Estimated by a model fitted to DFT

estimated HSE run on monoclinic HfO2 (P21/c), Ag on Hf's site next to interstitial F finished: association energy (positive means attraction) for neutral defects = 1.31 eV
ML-HSE run on 4H-SiC (P63mc), Si on C's site next to a vacancy of C finished: association energy (positive means attraction) for Si_{C}⁰ + v_{C}⁻ -> (Si_{C}–v_{C})⁻ = 1.37 eV